Predictions of a model fitted to DFT for known or invented materials (not simulated directly):

[ML-r2SCAN with HSE06's shift] amorphous Al0.35Ge0.19Si0.46 (remark: a learned potential made the glass; this method failed a lab check): estimated Tauc band gap = 1.46 eV
[an ML model of the study of adsorption in HSE06 (starting from r2SCAN's structures)] ThTi6Tl3CoRe3 (space group P3), (10-11) surface: hybrid-DFT (HSE06) adsorption energy for *H = -1.04 eV
[ML-r2SCAN meta-GGA] orthorhombic Hf4BaO9 (space group Pmmn), neutral vacancy on the O sublattice, oxygen-rich environment: ΔEf = 6.33 eV
[ML-r2SCAN meta-GGA] WC–Ga2AsSb (001) interface: interfacial energy γ = 2.57 J m⁻²
[ML-r2SCAN meta-GGA] cubic ZrRaO3 (space group Pm-3m) (remark: without LO-TO splitting): highest Γ-point phonon frequency = 463 cm^-1
[ML-r2SCAN meta-GGA] rhombohedral AgDyO2 (space group R-3m): static dielectric constant = 10.6
[ML-r2SCAN with HSE06 band edges] monoclinic ErNaO2 (space group C2/c), F-on-O substitution, at the allowed chemical potentials that minimize its formation energy (remark: further charges may be stable): defect formation enthalpy with the Fermi energy at midgap = -0.35 eV
[ML-r2SCAN+U] rhombohedral Ni9O14 (space group R3), 300 K: lattice thermal conductivity κl in the absence of isotopic disorder = 18.7 W/m·K
[ML-r2SCAN+rVV10] film of Im-3m Na (100) on P6_3/mmc MoTe2 (0001) (remark: this method failed a lab check): work of separation W_sep = 0.54 J m⁻²
[ML-r2SCAN+D4] monoclinic GeNbSe6(100) surface (space group C2/m): surface energy σ = 0.15 J m⁻²
[ML-r2SCAN meta-GGA] LuHf on amorphous Al2O3 with 2 O/nm² between them (remark: a learned potential made the glass): unrelaxed interfacial separation energy per unit area = 3.91 J m⁻²
[ML-r2SCAN meta-GGA] orthorhombic ZnAlO4B (space group Pnma), 300 K: lattice thermal conductivity κl in the absence of isotopic disorder = 6.1 W/m·K
[ML-r2SCAN+rVV10 with HSE06 band edges] rhombohedral Ag3Cs3As2 (space group R-3m), vacancy on the Cs sublattice (remark: further charges may be stable): acceptor ionization energy (-/0) = 0.14 eV
[ML-HSE06 hybrid DFT] orthorhombic TlSc2N3 (space group Cmc2_1): static dielectric constant = 16.3
[ML-DFT-LDA] Hf5RhSb2 (space group I4/mcm), neutral Hf vacancy, Hf-rich: ΔEf = 1.36 eV
[ML-r2SCAN+rVV10 with HSE06 band edges] C222_1 BaNb2O6 (010) contacted by Pnnm CrB4 (101) (remark: this method failed a lab check): Ec − EF at the interface = 0.40 eV
[ML-r2SCANh] tetragonal AlAgN2 (space group I-42d): static dielectric constant = 13.9
[ML-r2SCAN meta-GGA] Zr2AuGe2 (space group C2/m): plasma frequency ωp = 2.73 eV
[ML-r2SCAN with HSE06 band edges] tetragonal TiSrN2 (space group P4/nmm), H at an interstitial site (remark: further charges may be stable): (0/+) charge transition level above the VBM = 1.95 eV
[ML-r2SCAN meta-GGA] monoclinic SnAg3Ba2 (space group Cm): shear modulus of elasticity = 15.1 GPa
[ML-r2SCAN meta-GGA] S2AsTe (space group P63/mmc): plasma frequency ωp = 4.58 eV
[an ML model of a dielectric-dependent hybrid with spin–orbit coupling] YAlxSc1−xO3 (x = 0.5)–KxNa1−xTaO3 (x = 0.5) heterointerface, coherently strained to (001)-oriented YInO3 (remark: this method failed a lab check): valence band offset (first layer relative to the second layer) = -0.06 eV
[ML-r2SCAN+rVV10 with HSE06 band edges] Au (110)/ML WSSe (S side down) contact (remark: this method failed a lab check): Ec − EF at the interface = 0.48 eV
[an ML model of a learned potential] amorphous Si0.8Sc0.18Ti0.02O1.91: dens. = 2.36 g/cc